Y4Sc6Zn5Cr5O30 in P21; ML-r2SCAN+U; modulus of hydrostatic compression 172 GPa